Surrogate-model predictions

We ran ML-estimated r2SCAN+rVV10 on Ba₂Nb₅O₉ (001) (P4/mmm)/TaS₂ (0001) (P6₃/mmc) and found that its ideal work of separation (W_sep) is 1.8 J/m^2.